Surrogate-model predictions for materials that may not exist (not simulated directly):

formula; space group; case; theory; remark; result
UAs2Se3S3; P1, #1; -; ML-r2SCAN+rVV10; -; valence-band hole effective mass 2.81 m₀
ScSbS4; I-4, #82; -; ML-r²SCAN; -; rigidity modulus 6.3 GPa
Fm-3m TiN(100) on P-3m1 ZrSe2(0001); -; -; ML-r2SCAN+rVV10 with HSE06 band edges; this method failed a lab check; φBn 0.19 eV
Yb4Fe3Si3B6C2; P31m; -; ML-r²SCAN; -; predicted electronic band gap 0.00 eV
amorphous silicon yttrium oxynitride (Si0.67Y0.33O1.202N0.422); -; -; ML-r²SCAN; a learned potential made the glass; energy of formation -2.67 eV/atom
amorphous Bi0.42Te0.32Ag0.26; -; -; ML-r2SCAN+rVV10; a learned potential made the glass; mass density (ρ) 7.85 g/cm3
amorphous W0.51Fe0.41B0.04C0.04; -; -; ML-r²SCAN; a learned potential made the glass; mass density (ρ) 14.43 g/cm3
NaVO2; P-6m2, #187; -; ML-r²SCAN; -; rigidity modulus 95 GPa
La6Te4C5N4; P42/mnm, #136; -; ML-r2SCAN+rVV10; -; predicted electronic band gap 1.10 eV
HgCd2Te3; Cmc21, #36; Zr_Cd center, optimal growth conditions for forming the defect; ML-r2SCAN+rVV10 with HSE06 band edges; further charges may be stable; formation energy (EF = Eg/2) 1.43 eV
zirconium disilicide/cadmium selenide (000-1) interface; -; -; ML-r²SCAN; -; interface energy -0.62 J/m^2
Ti3Ir2Si3; P-62m; -; ML-r²SCAN; -; formation energy per atom -0.83 eV/atom
Ca2SnPF3; P63mc, #186; -; ML-r²SCAN; -; predicted electronic band gap 1.40 eV
TaAsO5; C2/c, #15; (0 1 0) facet; ML-r2SCAN+rVV10; -; specific surface energy 1.00 J/m^2
Cr3Ge; Pm-3n, #223; -; ML-r2SCAN+rVV10; -; rigidity modulus 105 GPa
CoH3; R-3c, #167; (01-12) facet, from the bulk band edges; ML-HSE06; -; E_vac − E_VBM 6.99 eV
amorphous Sn0.68Zn0.25W0.07Ox; -; -; ML-r2SCAN+rVV10; a learned potential made the glass; formation energy E_f -1.76 eV/atom
Cs2AgBi; Cmcm, #63; -; ML-r2SCAN+rVV10; -; incompressibility 14.9 GPa
Ba2LaY3NpS10; P-1, #2; -; ML-r2SCAN+rVV10; without LO-TO splitting; maximum zone-center phonon frequency (no LO-TO splitting) 327 cm^-1
Li4Fe13Si3BiO4; P3m1, #156; -; ML-r²SCAN; -; formation energy per atom -0.64 eV/atom
CuZn(110) on zirconia(100) (polar orthorhombic hafnia structure); -; -; ML-r2SCAN+rVV10; this method failed a lab check; work of separation 0.85 J/m^2
MgO2H2(0001) with a chromium aluminum carbide (0001) overlayer; -; -; ML-r2SCAN+rVV10; this method failed a lab check; work of separation 0.50 J/m^2
Yb3B6MoRu9W3; Pc; -; ML-r²SCAN; -; formation energy per atom -0.40 eV/atom
amorphous As61La29Y10 oxide; -; -; ML-HSE06; a learned potential made the glass; predicted bandgap with tail states 4.89 eV